Calculated results with some random noise added

ordered Hf0.5Zr0.5O2 (space group Pc), O vacancy complexed with Ta on the Hf site, ordered alloy | approximate hybrid DFT (HSE06) | binding energy (positive if they attract) (Ta_Hf(+1) + v_O(0) → Ta_Hf–v_O(+1)) 0.97 eV
diamond-cubic Ge (space group Fd-3m), C on Ge's site next to Si on Ge's site | approximate hybrid DFT (HSE06) | binding energy (positive if they attract) (C_Ge(0) + Si_Ge(0) → C_Ge–Si_Ge(0)) 0.17 eV
wurtzite GaN (space group P63mc), Ge on Ga's site next to O on N's site | approximate hybrid DFT (HSE06) | transition level above valence band (+2/0) 2.8 eV
C-type yttrium sesquioxide, Al on the Y site complexed with Al on the Y site | approximate hybrid DFT (HSE06) (remark: the host may rearrange around Al_Y–Al_Y(+2)) | binding energy (positive if they attract) (Al_Y(+1) + Al_Y(+1) → Al_Y–Al_Y(+2)) 1.02 eV
lanthanum sesquioxide (space group P-3m1), diffusion of La-site Zn via La vacancies, hexagonal, q = -4 | approximate hybrid DFT (HSE06) (remark: The guest and the vacancy have formal charges of one sign, so they may repel, and be kept together only by the definition) | migration barrier (within the (0 0 1) plane) 1.53 eV
alpha-aluminum(III) oxide (space group R-3c), Ca on the Al site complexed with C on the Al site | approximate hybrid DFT (HSE06) | transition level above valence band (0/-1) 5.3 eV
wurtzite aluminium nitride, Ti on the Al site complexed with Sc on the Al site | approximate hybrid DFT (HSE06) | binding energy (positive if they attract) (Sc_Al(0) + Ti_Al(-1) → Sc_Al–Ti_Al(-1)) -0.34 eV
zinc-blende ZnS (space group F-43m), Ag on Zn's site next to Cl on S's site | approximate hybrid DFT (HSE06) | binding energy (positive if they attract) (between neutral defects) 3.68 eV
monoclinic zirconium(IV) oxide, F interstitial complexed with N on the O site | approximate hybrid DFT (HSE06) (remark: N_O–F_i(+3) can rearrange into a lower defect; the host may rearrange around N_O–F_i(+3); N_O–F_i can rearrange into a lower defect; F_i can rearrange into a lower defect) | binding energy (positive if they attract) (N_O(+4) + F_i(-1) → N_O–F_i(+3)) 2.42 eV
baddeleyite-type hafnium(IV) oxide, O vacancy complexed with Zr on the Hf site | approximate hybrid DFT (HSE06) | binding energy (positive if they attract) (Zr_Hf(0) + v_O(+2) → Zr_Hf–v_O(+2)) 0.43 eV
α-quartz germanium(IV) oxide, H interstitial complexed with Al on the Ge site | approximate hybrid DFT (HSE06) | binding energy (positive if they attract) (Al_Ge(0) + H_i(+1) → Al_Ge–H_i(+1)) 0.62 eV
aluminium arsenide (space group F-43m), diffusion of As-site N via As vacancies, zinc-blende, q = -1 | approximate hybrid DFT (HSE06) | migration barrier (in all three dimensions) 1.88 eV
ZB gallium monoarsenide, Mg on the Ga site complexed with In on the Ga site | approximate hybrid DFT (HSE06) | binding energy (positive if they attract) (In_Ga(0) + Mg_Ga(-1) → In_Ga–Mg_Ga(-1)) -0.11 eV
4H-SiC (space group P63mc), vacancy of Si next to a vacancy of Si | approximate hybrid DFT (HSE06) (remark: v_Si–v_Si(-3) can rearrange into a lower defect; the host may rearrange around v_Si–v_Si(-3); v_Si–v_Si(-4) can rearrange into a lower defect; v_Si–v_Si(-4) may not be converged) | transition level above valence band (-3/-4) 2.97 eV
zinc-blende indium monophosphide (space group F-43m), P vacancy complexed with Si on the In site | approximate hybrid DFT (HSE06) | binding energy (positive if they attract) (between neutral defects) 0.16 eV
cubic diamond (carbon), Sn substitutional complexed with a N substitutional | approximate hybrid DFT (HSE06) | transition level above valence band (0/-1) 3.51 eV